Compound & Space group & Theory & F$_{vib}$(298 K) [meV atom⁻¹] \\
\hline
NaNdMgMoO$_6$ & P2$_1$, #4 & ML-r2SCAN meta-GGA & 39 \\
SrNiZn & Pnma, #62 & ML-r2SCAN meta-GGA & -46 \\
YScAl$_8$W$_2$O$_{13}$ & I4/m, #87 & ML-r2SCAN meta-GGA & 58 \\
Sr$_2$CuMn$_3$O$_8$ & P4/mmm, #123 & ML-r²SCAN+U & 29 \\
Mg$_2$SrS$_3$ & P$\bar{3}$m1, #164 & ML-r²SCAN+rVV10 & -5 \\
CaZn2Cu2SO7 & P42/mnm & ML-r2SCAN meta-GGA & 36 \\
Ca$_4$Sb$_6$O$_{19}$ & I23, #197 & ML-r2SCAN meta-GGA & 45 \\
Li2ZnBr4 & Pnma & ML-r2SCAN meta-GGA & -45 \\
Ti$_2$Ge$_3$Si & C222$_1$, #20 & ML-r2SCAN meta-GGA & -2 \\
Cs$_2$Zn$_3$S$_4$ & Imm2, #44 & ML-r2SCAN meta-GGA & -31 \\
Sr$_4$HfSi$_3$O$_{12}$ & P$\bar{1}$, #2 & ML-r2SCAN meta-GGA & 45 \\
CaRh2B2Sm & I4/mmm & ML-r2SCAN meta-GGA & 5 \\
Ca$_4$HfZr$_3$O$_{12}$ & P$\bar{1}$, #2 & ML-r2SCAN meta-GGA & 33 \\
pyrochlore Tb$_2$Zr$_2$O$_7$ & - & ML-r2SCAN meta-GGA & 26 \\
Ni$_4$As$_2$O$_9$ & Pbam, #55 & ML-r2SCAN meta-GGA & 52 \\
Ca$_3$Sc$_2$O$_5$Te & P4/mmm, #123 & ML-r2SCAN meta-GGA & 21 \\
C$_2$Se$_3$ & P$\bar{3}$1m, #162 & ML-r²SCAN+rVV10 & 18 \\
Ca$_7$Cl$_2$F$_{12}$ & P$\bar{1}$, #2 & ML-r2SCAN meta-GGA & 10 \\
MgTiO$_3$ & P$\bar{1}$, #2 & ML-r²SCAN+U & 54 \\
B$_3$Pd$_3$Au & P$\bar{3}$m1, #164 & ML-r2SCAN meta-GGA & 12 \\
YMn3ZnSi4 & No. 63 & ML-r2SCAN meta-GGA & 9 \\
P$_6$Ru$_2$Se$_3$SO$_{27}$ & P$\bar{1}$, #2 & ML-r2SCAN meta-GGA & 70 \\
AuVTe$_4$ & P2/m, #10 & ML-r2SCAN meta-GGA & -52 \\
Na$_2$GeO$_3$ & Cmc2$_1$, #36 & ML-r2SCAN meta-GGA & 33 \\